{"formula": "BiVCO6", "sg": "P-31c", "xc": "ML-r²SCAN+U", "ionic permittivity": 73}
{"formula": "SrAsF5", "sg": "Pbcm", "xc": "ML-r2SCAN meta-GGA", "electron density of states mass [m_e]": 1.48}
{"formula": "CaEr2O4", "sg": "Imma", "case": "temperature: 300 K", "xc": "ML-r2SCAN meta-GGA", "heat capacity weighted anharmonic linewidth percent of frequency": 1.67}
{"formula": "ScTiIr", "sg": "P-62m", "xc": "ML-r2SCAN meta-GGA", "density [g/cm³]": 8.89}